ML estimates for materials that may not exist

* HLaTi2 (R-3m): ML-DFT (r2SCAN) Debye temp. 284 K
* Sc2TiRh5B2 (P4/mbm): ML-DFT (r2SCAN) Debye temp. 493 K
* Cs2O4Se (P21/c): ML-DFT (r2SCAN) Debye temp. 175 K
* Hf3Ti4Mn2C4N6 (I41/amd): ML-DFT (r2SCAN) Debye temp. 705 K
* BaZn13 (Fm-3c): ML-DFT (r2SCAN) Debye temp. 370 K
* CeCsSe4Si (P212121): ML-r2SCAN+rVV10 Debye temp. 169 K
* AgF5Mg (P-1): ML-DFT (r2SCAN) Debye temp. 342 K
* MnNiZn2 (Fm-3m): ML-DFT (r2SCAN) Debye temp. 350 K
* AsAu2Ba2Cu (P-6m2): ML-r2SCAN+rVV10 Debye temp. 212 K
* Cu3Mo2Ga (P4/mmm): ML-DFT (r2SCAN) Debye temp. 390 K
* PuRuB2 (Pnma): ML-DFT (r2SCAN) Debye temp. 449 K
* HfIrMgRu (F-43m): ML-DFT (r2SCAN) Debye temp. 347 K